Estimates for ideal, clean interfaces

At the estimated r2SCAN+rVV10 level, trigonal Ti3O (0001) on orthorhombic AlInN2 (100) [wurtzite (11-20)] (remark: this method failed a lab check: work of separation) shows a work per unit area to separate the interface into two free surfaces of 4 J/m^2.
According to estimated r2SCAN+rVV10, tetragonal TaP (001) on ζ-Fe2N-type V2C (010) has a work per unit area to separate the interface into two free surfaces of 4.8 J/m^2.